Machine-learning estimates, not calculations

[ML-predicted r2SCAN+rVV10] Fd-3m LuIr2(100) on Ibam Ti6Ge5(010): work of separation W_sep = 3.88 J m-2
[ML-predicted r2SCAN+rVV10] C2/m CuAl(001) on Fm-3m HoTe(100): work of separation W_sep = 1.69 J m-2
[ML-predicted r2SCAN+rVV10] C2/c ZnSiO3(110) on C2/c MgGeO3(110): work of separation W_sep = 1.39 J m-2
[ML-predicted r2SCAN+rVV10] tetragonal YSi2(001) on trigonal Ti2O(01-11): work of separation W_sep = 2.72 J m-2
[ML-predicted r2SCAN+rVV10] F-43m TiCoSb(110) on Pca21 PtGeSe(010): work of separation W_sep = 1.64 J m-2
[ML-predicted r2SCAN+rVV10] Fm-3m Cu(111) on Fm-3m TbN(100) (remark: this method failed a lab check: work of separation): work of separation W_sep = 1.61 J m-2
[ML-predicted r2SCAN+rVV10] Ag(001) on OsO2(110) (rutile structure) (remark: this method has passed no lab check, and failed one on pairs that react): work of separation W_sep = 1.48 J m-2
[ML-predicted r2SCAN+rVV10] cubic LuRh2(111) on cubic HfN(100): work of separation W_sep = 3.52 J m-2
[ML-predicted r2SCAN+rVV10] P212121 ZnO2H2(001) on P42/mnm MgSb2O6(101): work of separation W_sep = 1.71 J m-2
[ML-predicted r2SCAN+rVV10] cubic TiN(100) on cubic Cu3TaS4(100) (remark: this method failed a lab check: work of separation): work of separation W_sep = 0.99 J m-2
[ML-predicted r2SCAN+rVV10] orthorhombic LaRh(010) on cubic GaN(100) (remark: this method failed a lab check: work of separation): work of separation W_sep = 3.29 J m-2
[ML-predicted r2SCAN+rVV10] hexagonal AuSn(0001) on face-centered cubic Ag(100): work of separation W_sep = 1.91 J m-2
[ML-predicted r2SCAN+rVV10] α-Ta(110) on tetragonal TiAl3(112): work of separation W_sep = 3.94 J m-2
[ML-predicted r2SCAN+rVV10] cubic YB12(111) on hexagonal Hf(0001): work of separation W_sep = 7.88 J m-2
[ML-predicted r2SCAN+rVV10] tetragonal Sr2ZnN2(110) on tetragonal Sr4P2O(001): work of separation W_sep = 1.05 J m-2
[ML-predicted r2SCAN+rVV10] orthorhombic VB(111) on hexagonal Pd2Ge(10-10): work of separation W_sep = 3.34 J m-2
[ML-predicted r2SCAN+rVV10] palmierite-type Ba3P2O8(0001) on rhombohedral GeSb2Te4(0001): work of separation W_sep = 0.25 J m-2
[ML-predicted r2SCAN+rVV10] P-3m1 SiTe2(0001) on P63/mmc Hf2S(10-12): work of separation W_sep = 2.92 J m-2
[ML-predicted r2SCAN+rVV10] D88 Ti5Si3(10-10) on rhombohedral InF3(10-14) (remark: this method failed a lab check: work of separation): work of separation W_sep = 3.39 J m-2
[ML-predicted r2SCAN+rVV10] α2-Ti3Al(10-10) on C49 ZrSi2(001): work of separation W_sep = 3.81 J m-2
[ML-predicted r2SCAN+rVV10] orthorhombic ScGe(111) on orthorhombic Hf3AlN(010): work of separation W_sep = 3.05 J m-2
[ML-predicted r2SCAN+rVV10] Bi(0001)/B-terminated Mo2B(001) stack (remark: this method has passed no lab check, and failed one on pairs that react): work of separation W_sep = 1.12 J m-2
[ML-predicted r2SCAN+rVV10] orthorhombic CaTi2O4(001) on orthorhombic Ir2Si(001): work of separation W_sep = 2.11 J m-2
[ML-predicted r2SCAN+rVV10] Y(0001)/VN(110) stack (remark: this method has passed no lab check, and failed one on pairs that react): work of separation W_sep = 3.84 J m-2